Values estimated by a neural network for known or invented materials (not calculations):

P-3m1 PtTe2(0001) on P63mc GaN(0001)A was studied in ML-r2SCAN+rVV10 with HSE06 band edges (remark: this method failed a lab check), where its n-type Schottky barrier equals 0.4 eV.